Estimated by a model fitted to DFT

| Formula | Symmetry | System | Functional | Remark | Result |
|---|---|---|---|---|---|
| monoclinic ZrO2 | P21/c | Ga on Zr's site next to Te on O's site | ML-estimated HSE06 | shallow levels aren't counted | (+5/+3) charge transition level above the VBM 0.81 eV |
| wurtzite gallium nitride | P6_3mc, #186 | Hf_Ga-C_Ga | ML-estimated HSE06 | - | binding energy of the complex ((C_Ga–Hf_Ga)^× formed from C_Ga^• + Hf_Ga^• + 2 e⁻, positive = bound) 0.73 eV |
| orthorhombic hafnium oxide | Pca2_1, #29 | Ni_i-W_Hf | estimated HSE06 | shallow levels aren't counted | (+1/0) charge transition level above the VBM 3.51 eV |
| beta-Ga2O3 | C2/m | As on Ga's site next to a vacancy of O | surrogate HSE06 | - | binding energy of the complex ((As_Ga–V_O)^•••• formed from As_Ga^•• + V_O^••, positive = bound) -1.24 eV |
| Si2N2O | Cmc21 | C migration by the vacancy mechanism, orthorhombic, on N's site, paired with a vacancy of N, charge 0 | ML-predicted r²SCAN | - | migration barrier 4.51 eV |
| 4H-silicon carbide | - | K_i-H_C | surrogate HSE06 | shallow levels aren't counted | (+1/0) charge transition level above the VBM 0.73 eV |
| low quartz (silica) | - | Fe_i-P_Si | ML-HSE06 | - | binding energy of the complex (neutral defects, positive = bound) 1.28 eV |
| cubic scandium oxide | - | Li_i-Sn_Sc | ML-predicted HSE06 | shallow levels aren't counted | (+2/0) charge transition level above the VBM 4.02 eV |
| bixbyite indium oxide | - | Ga_O-Al_In | ML-estimated HSE06 | - | binding energy of the complex ((Al_In–Ga_O)^× formed from Al_In^× + Ga_O^×, positive = bound) 0.73 eV |
| molybdenite (molybdenum disulfide) | P6_3/mmc, #194 | V_S-Li_Mo | surrogate HSE06 | - | binding energy of the complex (neutral defects, positive = bound) 1.62 eV |
| diamond cubic silicon | - | Ga_Si-Al_Si | ML-predicted HSE06 | - | binding energy of the complex (Fermi energy at mid-gap, positive = bound) -0.38 eV |
| cubic boron arsenide | F-43m, #216 | Si_As-O_As | surrogate HSE06 | - | binding energy of the complex ((O_As–Si_As)′ formed from O_As^× + Si_As′, positive = bound) 0.2 eV |
| alpha-alumina | R-3c, #167 | O_i-V_Al | estimated HSE06 | shallow levels aren't counted | (−2/−3) charge transition level above the VBM 2.96 eV |
| bixbyite yttrium oxide | - | H_i-Zn_Y | estimated HSE06 | - | binding energy of the complex (Fermi energy at mid-gap, positive = bound) 0.91 eV |
| hexagonal La2O3 | P-3m1 | N on O's site next to Zn on La's site | surrogate HSE06 | - | binding energy of the complex (neutral defects, positive = bound) 1.84 eV |
| monoclinic IGZO | P2/m, #10 | Mn_i-In_i, chemically ordered alloy | surrogate HSE06 | shallow levels aren't counted | (+3/+2) charge transition level above the VBM 2.21 eV |
| wurtzite aluminum nitride | - | Zr_Al-Ba_Al | ML-estimated HSE06 | - | binding energy of the complex (neutral defects, positive = bound) 3.8 eV |
| 2H-tungsten diselenide | - | Nb_W-B_W | surrogate HSE06 | - | binding energy of the complex (Fermi energy at the conduction band edge, positive = bound) -1.13 eV |
| zinc-blende SiGe | F-43m, #216 | Sc_Ge-B_Si, chemically ordered alloy | ML-HSE06 | shallow levels aren't counted | (0/−1) charge transition level below the CBM 0.99 eV |
| rhombohedral lanthanum aluminate | R-3c, #167 | C_i-Mo_La | surrogate HSE06 | - | binding energy of the complex ((Mo_La–C_i)^••••• formed from Mo_La^• + C_i^••••, positive = bound) 0.57 eV |
| tetragonal strontium titanate | I4/mcm, #140 | Ni_Ti-F_O | ML-estimated HSE06 | - | binding energy of the complex (Fermi energy at mid-gap, positive = bound) 0.22 eV |
| beta-silicon nitride | - | Mn_i-C_N | ML-predicted HSE06 | - | binding energy of the complex (Fermi energy at mid-gap, positive = bound) 1.57 eV |
| h-boron nitride | P6_3/mmc, #194 | Mo_B-B_N | estimated HSE06 | - | binding energy of the complex (Fermi energy at the valence band edge, positive = bound) 2.08 eV |
| alpha-quartz germanium dioxide | P3_121, #152 | Sc_Ge-Hf_Ge | estimated HSE06 | - | binding energy of the complex (Fermi energy at mid-gap, positive = bound) 0.05 eV |
| zircon-type ZrSiO4 | - | As interstitial migration, q = +5 | ML-predicted HSE06 | - | migration barrier 1.52 eV |
| wurtzite zinc oxide | P6_3mc, #186 | Li_i-Zn_O | estimated HSE06 | - | binding energy of the complex ((Zn_O–Li_i)^••• formed from Zn_O^•• + Li_i^•, positive = bound) -0.65 eV |
| zinc-blende gallium antimonide | - | Co interstitial migration, q = 0 | ML-r²SCAN | - | migration barrier 0.32 eV |
| zinc-blende GaAs | F-43m | interstitial K next to interstitial O | surrogate HSE06 | - | binding energy of the complex (neutral defects, positive = bound) 0.27 eV |
| AlAs | F-43m | Ta migration by the interstitial mechanism, zinc-blende, charge +5 | ML-r²SCAN | - | migration barrier 2.35 eV |
| germanium-I | - | Li_i-Cu_i | ML-predicted HSE06 | shallow levels aren't counted | (+2/0) charge transition level above the VBM 0.64 eV |
| CuAu-I ordered InGaAs2 | P-4m2 | Sc on In's site next to interstitial C, an ordered alloy | surrogate HSE06 | - | binding energy of the complex (Fermi energy at the valence band edge, positive = bound) 0.28 eV |
| rutile tin dioxide | - | Pd interstitial migration, q = 0 | ML-HSE06 | - | migration barrier 0.36 eV |